Machine-learning estimates.

| Crystal | Symmetry | Functional | ε″ (interband, 1 eV) |
|---|---|---|---|
| SrNi<sub>2</sub> | C2/m | ML-DFT (r2SCAN) | 29.0 |